Estimates, from a fitted model

Columns: ML-estimated thermal conductivity [W/(cm K)]; ML-estimated indentation hardness [GPa]; ML-estimated formation enthalpy per atom [eV/at.]; ML-estimated volume per atom [Å³]; ML-estimated bulk modulus [GPa]
GdAgTe2: 0.0088, 1.29, -1.04, 29.2, 43.8
Hg5Ga2S8: 0.0082, 1.40, -0.45, 23.4, 43.8
Sr4ErB3O10: 0.0156, 5.8, -3.25, 13.47, 81
La3Ga5O12: 0.0462, 10.2, -2.85, 13.28, 138
LaRbSe4: 0.0093, 1.65, -1.40, 30.6, 32.2
Sr3Be3Zn2Se4O16: 0.0132, 4.68, -2.12, 13.53, 59
NiAs3: 0.162, 6.5, -0.19, 17.59, 109
Tl5Pt0.16Si1.84S4Br9: 0.00347, 0.66, -0.77, 30.4, 15.4
Ce3In0.25Ga0.75O0.87: 0.0211, 3.39, -1.39, 24.7, 68
C0.99Si0.01: 14.2, 95, -0.02, 5.81, 434
MnCdO3 [No. 62]: 0.0296, 8.8, -1.66, 10.50, 201
Cr2GeS4: 0.0163, 3.73, -0.72, 17.87, 65
Cd2Ge0.28C0.72: 0.0454, 3.41, 0.40, 18.06, 82
Tm2Yb2Lu2Si6O21: 0.0439, 10.7, -3.54, 12.53, 154
AgBiO2: 0.0175, 2.32, -0.85, 17.52, 63
Cd0.46Mn0.54Te: 0.0199, 0.95, -0.49, 32.2, 37.1
Na9GaTe6: 0.0099, 1.01, -0.98, 31.0, 21.0
Ca2.97Fe0.03Al2Si3O12H0.28: 0.060, 14.3, -3.40, 10.35, 165
RuSb3: 0.0472, 4.99, -0.23, 23.6, 103
Mg0.27Co2.73O4: 0.098, 13.2, -1.46, 9.29, 222
Fe4P12Ir [No. 204]: 0.177, 13.3, -0.53, 13.63, 174
Ta2PtS6: 0.149, 2.91, -0.92, 19.25, 54
CdNiAs: 0.210, 3.77, -0.24, 16.81, 104
SnSi0.94S0.06Te3 [No. 148]: 0.0062, 1.23, -0.23, 31.4, 24.5